Surrogate-model predictions

According to surrogate HSE06, the complex formed by a F interstitial and a Ti dopant on a W site in 2H-tungsten(IV) selenide (remark: shallow levels aren't counted) has a (2−/3−) thermodynamic transition level above the valence band edge of 1.14 eV. At the ML-predicted HSE06 level, the complex formed by an Y dopant on an Al site and a Mn dopant on an Al site in wurtzite aluminium nitride in P63mc, no. 186 (remark: shallow levels aren't counted) shows a (2+/1+) thermodynamic transition level above the valence band edge of 0.66 eV. According to surrogate HSE06, Fe on Ga's site next to Sc on Ga's site in beta-Ga2O3 in C2/m (remark: shallow levels aren't counted) has a (1+/0) thermodynamic transition level above the valence band edge of 0.72 eV. At the ML-HSE06 level, the complex formed by a Sb dopant on a Si site and an Au dopant on a Si site in zinc-blende SiGe (alloy in an ordered configuration) (remark: shallow levels aren't counted) shows a (1+/0) thermodynamic transition level above the valence band edge of 0.13 eV. According to ML-estimated HSE06, W on Hf's site next to Zr on Hf's site in HfO2 in Pca21 (remark: shallow levels aren't counted) has a (2+/1+) thermodynamic transition level above the valence band edge of 2.99 eV. At the ML-HSE06 level, the complex formed by a Ca dopant on a La site and a B dopant on a La site in hexagonal lanthanum sesquioxide (remark: shallow levels aren't counted) shows a (1+/0) thermodynamic transition level above the valence band edge of 0.91 eV. According to ML-estimated HSE06, Ti on Ca's site next to interstitial K in CaF2 in Fm-3m (remark: shallow levels aren't counted) has a (3+/2+) thermodynamic transition level above the valence band edge of 3.87 eV. According to ML-predicted HSE06, a vacancy of Si next to interstitial Na in 4H-SiC in P63mc (remark: shallow levels aren't counted) has a (1−/2−) thermodynamic transition level above the valence band edge of 2.03 eV. At the surrogate HSE06 level, the complex formed by a C dopant on an O site and an Al dopant on an Y site in cubic yttrium sesquioxide (remark: shallow levels aren't counted) shows a (0/1−) thermodynamic transition level above the valence band edge of 3.7 eV. At the ML-HSE06 level, the complex formed by a Mo dopant on a Ga site and an As dopant on a Ga site in wurtzite gallium mononitride (remark: shallow levels aren't counted) shows a (1+/0) thermodynamic transition level above the valence band edge of 2.55 eV. At the estimated HSE06 level, Ge on Ga's site next to Se on As's site in zinc-blende GaAs in F-43m (remark: shallow levels aren't counted) shows a (2+/0) thermodynamic transition level above the valence band edge of 1.04 eV. According to surrogate HSE06, Sn on Al's site next to Sn on Al's site in alpha-Al2O3 in R-3c (remark: shallow levels aren't counted) has a (0/2−) thermodynamic transition level above the valence band edge of 6.24 eV. At the ML-estimated HSE06 level, the complex formed by a S dopant on an O site and a N dopant on an O site in bixbyite diindium trioxide in Ia-3, no. 206 (remark: shallow levels aren't counted) shows a (3+/1+) thermodynamic transition level above the valence band edge of 1.49 eV. At the ML-HSE06 level, Ca on Si's site next to interstitial Cu in alpha-quartz SiO2 in P3221 (remark: shallow levels aren't counted) shows a (1−/3−) thermodynamic transition level above the valence band edge of 7.44 eV. At the surrogate HSE06 level, the complex formed by a Mg dopant on a Zr site and an I dopant on an O site in monoclinic zirconium(IV) oxide (remark: shallow levels aren't counted) shows a (1−/2−) thermodynamic transition level above the valence band edge of 5.18 eV. According to surrogate HSE06, the complex formed by a substitutional Zn impurity and a substitutional In impurity in alpha-germanium (remark: shallow levels aren't counted) has a (1−/2−) thermodynamic transition level above the valence band edge of 0.33 eV.